Rough figures, taken from calculations and perturbed at random

Crystal, Symmetry, Case, Method, Remark, Result
monoclinic zirconium oxide, P2_1/c, Ga-Hf pair (Ga_Zr–Hf_Zr), approximate HSE06, the host may rearrange around Ga_Zr–Hf_Zr(+1), transition level below conduction band (+1/0) 4.76 eV
monoclinic hafnium dioxide, P2_1/c, Mg-Mg pair (Mg_Hf–Mg_Hf), approximate HSE06, the host may rearrange around Mg_Hf–Mg_Hf(+1); a lower state of Mg_Hf–Mg_Hf(+1) may be missing; the host may rearrange around Mg_Hf(+1), binding energy (positive if they attract) (Mg_Hf(0) + Mg_Hf(+1) → Mg_Hf–Mg_Hf(+1)) 0.61 eV
hexagonal lanthanum(III) oxide, P-3m1, Al-N pair (Al_La–N_O), approximate HSE06, the host may rearrange around N_O(+2), binding energy (positive if they attract) (Al_La(0) + N_O(+2) → Al_La–N_O(+2)) 1.04 eV
carbon (C), Fd-3m, P-vacancy pair (P_C–V_C), approximate HSE06, -, transition level above valence band (0/-1) 1.74 eV